Predictions of a model fitted to DFT for materials that may not exist (not calculations)

Task: estimate the ML-r2SCAN meta-GGA result for Sc3Mn3Co4Ge3 (scandium manganese cobalt germanide) (P4/mmm, #123).
Answer: plasmonic quality −ε1/ε2 at 633 nm 0.01